Approximate values from a learned model (not first-principles results).

- Sc5CoZn4(110) [P4/mmm]: an ML model of the study of adsorption in HSE06 (starting from r2SCAN+rVV10's structures) adsorption energy of O by HSE06 -2.81 eV
- LiTiO(NO3)3 [P21]: ML-DFT-r2SCAN electronic permittivity 2.75
- RuAl (110)/HfSiO4 (101) (zircon type): ML-r2SCAN+rVV10 (remark: this method failed a lab check) work of separation 1.43 J/m²
- a-Ba22Al15Te63 (at.%): ML-r2SCAN+rVV10 (remark: a learned potential made the glass) Young's modulus 24.3 GPa
- AgNbO3 (silver niobate) [P21/c], (010) facet, from the bulk band edges: ML-DFT-HSE06 ionization energy 7.20 eV
- CaO (calcium oxide) [Fm-3m], migration of the Ca vacancy, ion charge: 2, path: the easiest: ML-HSE06 on a learned potential's paths migration barrier 1.98 eV
- TiPdGe/SiGe (001) interface: ML-r2SCAN with HSE06 band edges (remark: this method failed a lab check) electron barrier 0.62 eV
- BaPd2Se3 [P212121]: ML-DD-RSH-CAM with spin-orbit coupling estimated band gap 1.35 eV
- CrOF [Cmcm]: ML-r2SCAN+U+rVV10 (remark: without LO-TO splitting) highest zone-center phonon 679 cm⁻¹
- P63/m Si3N4 (0001)/P-3m1 Pr2O2S (0001) interface: ML-r2SCAN+rVV10 with HSE06 band edges (remark: 4f levels left out) valence offset (film less substrate) 1.21 eV
- Ca5Sn2P6(021) [Pbam]: ML-DFT-r2SCAN ionization energy 3.32 eV
- NiAl2Nb4O10 [Pnnm]: ML-r2SCAN, quasi-harmonic to first order mean linear thermal expansion at 300 K by r2SCAN 4.7 10⁻⁶/K
- Li3La3RuPd2 [P-62m]: ML-DFT-r2SCAN shear modulus 17.0 GPa
- ScNi2Al [Pnma], (210) surface: ML-DFT-r2SCAN surface energy 1.80 J/m²
- GaP/amorphous Sc2O3 interface: ML-r2SCAN with hybrid band edges (remark: a learned potential made the glass; this method failed a lab check) electron barrier 1.32 eV
- U5As12Ir8W20 [P4/m]: ML-DFT-r2SCAN estimated band gap 0.00 eV